ML estimates for possibly hypothetical materials (not simulated directly):

ML-DFT (r2SCAN) run on TeAt3 (#12) finished: electronic part of the relative permittivity (ε_el) = 10
ML-hybrid DFT (HSE06) run on Mg3TeS2 (#13) finished: electronic part of the relative permittivity (ε_el) = 5.8
ML-hybrid DFT (HSE06) run on La4Na5Ge4O16F (#2) finished: electronic part of the relative permittivity (ε_el) = 3.0
ML-hybrid DFT (HSE06) run on Mg3PdO2(BO3)2 (C2/m) finished: electronic part of the relative permittivity (ε_el) = 4.1
ML-DFT (r2SCAN) run on ordered Sr4.5Ca1.5GeO8 (#4) finished: r2SCAN electronic dielectric constant = 3.4
ML-HSE06, on the structure from r2SCAN+U run on K2NiF4-type NiPr2O4 finished: electronic part of the relative permittivity (ε_el) = 4.6
ML-hybrid DFT (HSE06) run on PaBiNa2O6 (#146) finished: electronic part of the relative permittivity (ε_el) = 4.1
ML-DFT (r2SCAN) run on Ga2RaSiS6 (#1) finished: electronic part of the relative permittivity (ε_el) = 5.1
ML-hybrid DFT (HSE06) run on Al4Y4O11 (#6) finished: electronic part of the relative permittivity (ε_el) = 4.4
ML-DFT (r2SCAN) run on Hf(SeO4)2 (C2/c) finished: r2SCAN electronic dielectric constant = 3.3
ML-DFT (r2SCAN) run on Mg7CaSi4 (#215) finished: electronic part of the relative permittivity (ε_el) = 16
ML-hybrid DFT (HSE06) run on Zn2Ba3CsAs6O24 (#2) finished: electronic part of the relative permittivity (ε_el) = 3.1